{"compound": "AgMg(110) coating on ZrO2(100) (polar orthorhombic hafnia type)", "method": "ML-r2SCAN+rVV10 with HSE06 band edges", "Schottky barrier height for electrons [eV]": 1.00}
{"compound": "trigonal Mg4Nb2O9(0001) grown on orthorhombic FeSe2(001), lattice match 2", "method": "ML-r2SCAN+rVV10", "remark": "this method failed a lab check", "W_sep [J/m^2]": 0.72}
{"compound": "hexagonal Nd(0001) grown on orthorhombic HfGe2(021)", "method": "ML-r2SCAN+rVV10", "remark": "this method failed a lab check", "W_sep [J/m^2]": 2.69}
{"compound": "glassy La0.58Zr0.42O1.16N0.366", "method": "ML-DFT (r2SCAN)", "remark": "a learned potential made the glass", "dielectric constant κ (static)": 26.5}
{"compound": "K2Rb2Sr5In2I2Cl18", "space_group": "P-3m1, no. 164", "method": "ML-r2SCAN+rVV10", "hole eff. mass [m₀]": 4.7}
{"compound": "Ho6SeO12", "space_group": "R-3", "system": "O vacancy", "method": "ML-r2SCAN with HSE06 band edges", "remark": "further charges may be stable; 4f levels left out", "(0/+) defect level above the top of the valence band [eV]": 1.91}
{"compound": "Ba2InGaS5 (1 1 -1) surface", "space_group": "P2/c, no. 13", "system": "from the bulk band edges", "method": "ML-DFT (r2SCAN)", "ionisation energy [eV]": 5.38}
{"compound": "diamond(001) contacted by MgPd", "method": "ML-DFT (r2SCAN)", "interfacial energy γ [J/m^2]": 4.50}
{"compound": "glassy Zr0.7Si0.24B0.06O1.111N0.572", "method": "ML-DFT (r2SCAN)", "remark": "a learned potential made the glass", "dielectric constant κ (static)": 20.5}
{"compound": "tetragonal AgIn5Se8(001)/cubic Sc2O3(100)", "method": "ML-r2SCAN+rVV10 with HSE06 band edges", "valence band step from the substrate to the film [eV]": 1.71}
{"compound": "β-Al0.75In0.5Ga0.75O3/β-Ga1.75Al0.25O3 heterostructure on β-Al1.25In0.5Ga0.25O3(010)", "method": "an ML model of a dielectric-dependent hybrid+SOC", "remark": "this method failed a lab check", "valence band step from the second layer to the first layer [eV]": -0.01}
{"compound": "largely disordered BaTi electrode on HfSiO4", "method": "ML-DFT (r2SCAN)", "remark": "a learned potential made the glass; this method failed a lab check", "effective work function (EWF) [eV]": 3.54}